Output of a DFT surrogate for possibly hypothetical materials (not calculations):

| formula | symmetry | functional | widest phonon gap [cm-1] |
|---|---|---|---|
| cubic CuRhZrMg | F-43m | ML-DFT (r2SCAN) | 25 |
| Ba4TeO6 | P21 | ML-DFT (r2SCAN) | 50 |
| LuAg | Pm-3m | ML-DFT (r2SCAN) | 0 |
| Tl2MoSe4 | Pnma | ML-DFT (r2SCAN) | 181 |
| monoclinic ZnMg<sub>2</sub>Te<sub>3</sub> | Cc | ML-r²SCAN+rVV10 | 61 |
| orthorhombic TiGaYO<sub>5</sub> | Pbam | ML-DFT (r2SCAN) | 6 |
| vacancy-ordered double perovskite ZrCs<sub>2</sub>Cl<sub>6</sub> | - | ML-r²SCAN+rVV10 | 69 |
| monoclinic In<sub>3</sub>LiAs<sub>2</sub>SeO | P2<sub>1</sub>/m | ML-r²SCAN+rVV10 | 180 |
| triclinic BaMoP<sub>2</sub>O<sub>8</sub> | P-1 | ML-r²SCAN+U | 200 |
| Na4YPu3S8 | R-3m | ML-DFT (r2SCAN) | 10 |
| PdSbN | P213 | ML-DFT (r2SCAN) | 905 |
| rhombohedral NbAlMg<sub>2</sub>O<sub>6</sub> | R3 | ML-DFT (r2SCAN) | 49 |
| monoclinic LuB<sub>2</sub>Te<sub>2</sub>SeO<sub>9</sub> | P2 | ML-DFT (r2SCAN) | 192 |
| orthorhombic Zn<sub>5</sub>CaSb<sub>2</sub>As<sub>2</sub> | Cmcm | ML-DFT (r2SCAN) | 0 |
| triclinic V<sub>2</sub>Cs<sub>6</sub>AsP<sub>3</sub>O<sub>18</sub> | P-1 | ML-DFT (r2SCAN) | 174 |
| TiGeB2Se2S10 | Fdd2, no. 43 | ML-DFT (r2SCAN) | 151 |